Output of a DFT surrogate.

Within ML-DFT (r2SCAN), the Al(P) alloy at 450 K is found to have a free energy of grain boundary segregation of -0.61 eV.

Within ML-DFT (r2SCAN), the Mo(As) alloy at 600 K is found to have a free energy of grain boundary segregation of -1.23 eV.

the Ir(Sb) alloy at 450 K was studied in ML-DFT (r2SCAN), where its free energy of grain boundary segregation equals -1.08 eV.

Within ML-DFT (r2SCAN), Li in Cu at 650 K is found to have a free energy of grain boundary segregation of -0.24 eV.